Properties predicted by machine learning for possibly hypothetical materials (not calculations)

orthorhombic V<sub>2</sub>NiPt<sub>2</sub>F<sub>14</sub> [Pnna] by ML-r2SCAN+U shifted to the HSE06 gap => refractive index n<sub>c</sub> at 589 nm 1.85
K2TiF6 [P-3m1] by ML-r2SCAN+U shifted to the HSE06 gap => refractive index n<sub>c</sub> at 589 nm 1.53
La2Nb4SO12 [I4/mmm] by ML-r2SCAN shifted to the HSE06 gap + spin-orbit coupling => refractive index n<sub>c</sub> at 589 nm 2.49
orthorhombic Rb<sub>2</sub>BeTe<sub>2</sub> [Ibam] by ML-r2SCAN+rVV10 shifted to the HSE06 gap => refractive index n<sub>c</sub> at 589 nm 2.31